{"compound": "Sr₀.₅Pb₀.₅TiO₃/BaTiO₃ heterostructure, strained to AgNbO₃ (001)", "method": "an ML model of a dielectric-dependent hybrid + SOC", "remark": "this method failed a lab check", "band offset CBM(BaTiO₃) − CBM(Sr₀.₅Pb₀.₅TiO₃) [eV]": -0.16}
{"compound": "amorphous niobium tantalum zirconium oxide (Ta/(Nb+Ta+Zr) = 0.32, Zr/(Nb+Ta+Zr) = 0.31)", "method": "ML-r2SCAN with HSE06's shift", "remark": "a learned potential made the glass; this method failed a lab check", "estimated Tauc gap energy ET [eV]": 4.38}
{"compound": "CaSi₃", "space_group": "P6₃/mmc, #194", "method": "ML-r2SCAN", "ωp [eV]": 6.13}
{"compound": "aluminium orthoborate", "space_group": "Cc, #9", "system": "(0 1 0) face", "method": "ML-r2SCAN", "surface energy γ [J/m²]": 1.10}
{"compound": "amorphous SiO2/HfO2 with an oxide layer of 75% Sc and 25% Li", "method": "ML-r2SCAN", "remark": "a learned potential made the glass; this method failed a lab check; the HfO2 is largely crystalline", "Vth change [V]": -0.406}
{"compound": "Mn₄Mo₃", "space_group": "P6/mmm, #191", "system": "(0001) face", "method": "ML-r2SCAN", "ΔE_H* (r2SCAN) [eV]": -0.83}
{"compound": "amorphous titanium hafnium yttrium oxide (Hf/(Ti+Hf+Y) = 0.32, Y/(Ti+Hf+Y) = 0.1)", "method": "ML-r2SCAN with HSE06's shift", "remark": "a learned potential made the glass; this method failed a lab check", "estimated Tauc gap energy ET [eV]": 4.18}
{"compound": "PtTe₂ contact to single-layer BiOBr", "method": "ML-r2SCAN+rVV10 with HSE06 band edges", "remark": "this method failed a lab check", "φBn [eV]": -0.28}
{"compound": "SrAl₇In₈Ag₁₆", "space_group": "P-6m2, #187", "method": "ML-r2SCAN", "shear modulus G [GPa]": 27.8}
{"compound": "amorphous magnesium titanium oxide (Ti/(Mg+Ti) = 0.46)", "method": "ML-r2SCAN", "remark": "a learned potential made the glass", "low-frequency dielectric constant": 18.7}
{"compound": "β-Al₀.₇₅Ga₁.₂₅O₃/β-Al₁.₅In₀.₂₅Ga₀.₂₅O₃ heterostructure, strained to β-Al₀.₂₅Ga₁.₇₅O₃ (010)", "method": "an ML model of a dielectric-dependent hybrid + SOC", "remark": "this method failed a lab check", "band offset CBM(β-Al₁.₅In₀.₂₅Ga₀.₂₅O₃) − CBM(β-Al₀.₇₅Ga₁.₂₅O₃) [eV]": 0.18}
{"compound": "HfZnW₂O₉", "space_group": "R-3, #148", "system": "neutral oxygen vacancy defect, oxygen-rich environment", "method": "ML-r2SCAN", "formation energy E_f [eV]": 5.27}
{"compound": "Ti₇P₆B₂₈", "space_group": "P6/m, #175", "method": "ML-r2SCAN", "K0 [GPa]": 199}
{"compound": "NKN", "space_group": "Amm2, #38", "system": "(0 0 1) face", "method": "ML-r2SCAN", "E_vac − E_VBM [eV]": 5.12}
{"compound": "Sr₆Y₂Al₄O₁₅", "space_group": "P2/c, #13", "system": "yttrium diffusion via vacancies, ion charge: 3, path: the easiest", "method": "ML-HSE06 on a learned potential's paths", "barrier height for migration [eV]": 2.50}
{"compound": "amorphous Se-B-Sb (15 at.% B and 13 at.% Sb, balance Se)", "method": "ML-r2SCAN+rVV10", "remark": "a learned potential made the glass", "E [GPa]": 16.9}